formula  theory  remark  n-type SBH [eV]
Fm-3m Ac(100) on I-42m Cu2CdSnTe4(101)  ML-r2SCAN+rVV10 with HSE06 band edges  this method failed a lab check  0.04